Rough figures, taken from calculations and perturbed at random

approximate HSE predicts that Sn_In–V_O in cubic indium oxide has an E_bind for Sn_In (q = +1) + V_O (q = +2) -> (Sn_In–V_O) (q = +3) (positive means attraction) of -1.05 eV.
approximate HSE predicts that As_Si–C_Si in 4H-silicon carbide has an E_bind for neutral defects (positive means attraction) of -0.09 eV.
approximate HSE predicts that Ca_Zr–Sr_Zr in monoclinic zirconia (remark: the host may rearrange around Ca_Zr–Sr_Zr(+1); a lower state of Ca_Zr–Sr_Zr(+1) may be missing; the host may rearrange around Ca_Zr(0); the host may rearrange around Sr_Zr(0)) has an E_bind for Ca_Zr (q = 0) + Sr_Zr (q = 0) + h⁺ -> (Ca_Zr–Sr_Zr) (q = +1) (positive means attraction) of 1.9 eV.
approximate HSE gives Ca_Al–Mg_Al in α-alumina an E_bind for Ca_Al (q = 0) + Mg_Al (q = 0) -> (Ca_Al–Mg_Al) (q = 0) (positive means attraction) of 0.61 eV.
approximate HSE gives Ba on Hf's site next to interstitial F in monoclinic HfO2 [P21/c] (remark: Ba_Hf–F_i can rearrange into a lower defect; the host may rearrange around Ba_Hf(0); the host may rearrange around F_i(0); F_i can rearrange into a lower defect) an E_bind for neutral defects (positive means attraction) of 1.7 eV.
approximate HSE gives Mg_Si–O_N in β-silicon nitride an E_bind for Mg_Si (q = 0) + O_N (q = +1) -> (Mg_Si–O_N) (q = +1) (positive means attraction) of 0.95 eV.
approximate HSE predicts that Ga_Si–P_Si in low quartz (silica) has an E_bind for Ga_Si (q = -1) + P_Si (q = +1) -> (Ga_Si–P_Si) (q = 0) (positive means attraction) of 1.46 eV.
approximate HSE gives Hf_Al–Mg_Al in wurtzite aluminum nitride [#186] an E_bind for Hf_Al (q = 0) + Mg_Al (q = -1) -> (Hf_Al–Mg_Al) (q = -1) (positive means attraction) of -0.4 eV.
approximate HSE gives N on Si's site next to Zn on Si's site in diamond cubic Si [Fd-3m] an E_bind for Fermi level in the middle of the gap (positive means attraction) of 2.43 eV.
approximate HSE gives B_Be–Li_Be in wurtzite beryllium oxide [#186] an E_bind for B_Be (q = +1) + Li_Be (q = -1) -> (B_Be–Li_Be) (q = 0) (positive means attraction) of 0.62 eV.
approximate HSE predicts that P_N–V_Ga in wurtzite gallium nitride [#186] (remark: P_N–v_Ga(0) can rearrange into a lower defect; P_N–v_Ga can rearrange into a lower defect) has an E_bind for P_N (q = 0) + V_Ga (q = 0) -> (P_N–V_Ga) (q = 0) (positive means attraction) of 2.33 eV.
approximate HSE predicts that F_O–O_i in ordered Hf0.5Zr0.5O2 [#7] (ordered mixed crystal) (remark: the host may rearrange around F_O–O_i(-3)) has an E_bind for F_O (q = -1) + O_i (q = -2) -> (F_O–O_i) (q = -3) (positive means attraction) of 0.75 eV.
approximate HSE predicts that V_O–H_i in rhombohedral lanthanum aluminate [#167] (remark: the atom fills the vacancy) has an E_bind for V_O (q = 0) + H_i (q = +1) -> (V_O–H_i) (q = +1) (positive means attraction) of 3.6 eV.
approximate HSE predicts that C on B's site next to Si on B's site in h-BN [P63/mmc] has an E_bind for C_B (q = +1) + Si_B (q = +1) -> (C_B–Si_B) (q = +2) (positive means attraction) of -0.87 eV.
approximate HSE predicts that B on Ga's site next to Cu on Ga's site in zinc-blende GaAs [F-43m] has an E_bind for Fermi level in the middle of the gap (positive means attraction) of -0.08 eV.
approximate HSE predicts that N_O–H_i in cubic yttrium oxide [#206] (remark: the host may rearrange around N_O–H_i(+5); N_O–H_i(+5) may not be converged) has an E_bind for N_O (q = +4) + H_i (q = +1) -> (N_O–H_i) (q = +5) (positive means attraction) of -0.58 eV.
approximate HSE predicts that Al_Sn–Sb_Sn in rutile tin dioxide has an E_bind for Al_Sn (q = -1) + Sb_Sn (q = +1) -> (Al_Sn–Sb_Sn) (q = 0) (positive means attraction) of 0.66 eV.
approximate HSE gives B on Si's site next to N on O's site in HfSiO4 [I41/amd] an E_bind for B_Si (q = -1) + N_O (q = +4) -> (B_Si–N_O) (q = +3) (positive means attraction) of 4.45 eV.
approximate HSE predicts that Li_Zn–V_O in wurtzite zinc oxide [#186] (remark: Li_Zn probably holds its hole too weakly here) has an E_bind for Li_Zn (q = -1) + V_O (q = +2) -> (Li_Zn–V_O) (q = +1) (positive means attraction) of 1.48 eV.
approximate HSE predicts that F_O–Zr_La in hexagonal lanthanum oxide [#164] (remark: a level of Zr_La(0) may be missing) has an E_bind for F_O (q = +1) + Zr_La (q = 0) -> (F_O–Zr_La) (q = +1) (positive means attraction) of 0.2 eV.
approximate HSE gives In_Sn–In_Sn in α-tin monoxide [#129] an E_bind for In_Sn (q = -1) + In_Sn (q = -1) -> (In_Sn–In_Sn) (q = -2) (positive means attraction) of -0.05 eV.
approximate HSE gives Sb_Ge–F_i in diamond-cubic germanium [#227] an E_bind for Sb_Ge (q = +1) + F_i (q = -1) -> (Sb_Ge–F_i) (q = 0) (positive means attraction) of 0.1 eV.
approximate HSE gives Re_Mo–H_i in 2H-molybdenum disulfide [#194] (remark: the donor level of Re_Mo is probably too deep) an E_bind for Fermi level at the conduction band minimum (positive means attraction) of 0.24 eV.
approximate HSE predicts that N_O–Y_Zr in zircon-type ZrSiO4 has an E_bind for N_O (q = 0) + Y_Zr (q = -1) -> (N_O–Y_Zr) (q = -1) (positive means attraction) of 0.02 eV.